N₂₀Si₄Ti₅Zr₆ [P2₁] was studied in ML-r2SCAN, quasi-harmonic to first order, where its mean linear thermal expansion at 300 K by r2SCAN equals 6.6 10⁻⁶/K.

Within an ML model of the study of adsorption in HSE06 (starting from r2SCAN's structures), a (010)-oriented surface of CsIn₄Li₃S₈ [Cm] is found to have an adsorption energy of S by HSE06 of 0.36 eV.

CdPb₃S₄ [C2/m] was studied in ML-hybrid DFT (HSE06), where its estimated band gap equals 1.19 eV.

Within ML-hybrid DFT (HSE06), Cr₃MnNa₃O₈ [R3̄m] is found to have an estimated band gap of 3.40 eV.

Within ML-DFT (r2SCAN), AgAlAuGaTe₄ [I4̄] is found to have a hole mass of 0.47 m_e.

A neutral vacant In site in BiInS [C2/m] (In-rich limit) was studied in ML-r2SCAN+rVV10, where its defect formation energy equals 1.96 eV.

Within ML-DFT (r2SCAN), In and Al on each other's sites in Ag2InAlO4 [P-3m1] (charge: 0) is found to have an energy to exchange two nearby atoms of -0.21 eV.

Within ML-r2SCAN+rVV10, a (311̄)-oriented surface of K₂PuS₆Y₂ [C2/m] is found to have an ionization potential of 5.16 eV.